# Machine-learning estimates for known or invented materials (not simulated directly)

[ML-r2SCAN] Sn2MoO5 (No. 14), at 300 K: κ_lat without phonon-isotope scattering = 1.07 W m-1 K-1
[ML-r2SCAN] crystalline Zr3AlCu4 in contact with a-HfO2 (remark: a learned potential made the glass): unrelaxed work of separation = 3.17 J m-2
[ML-r2SCAN+rVV10] Fm-3m TiN(100) on Pnma NdScO3(101) (remark: this method failed a lab check): work of separation = 1.66 J m-2
[ML-r2SCAN] BaAl2O2 (No. 141): mean κ_lat at 300 K with no phonon–isotope scattering (r2SCAN phonon BTE) = 3.9 W m-1 K-1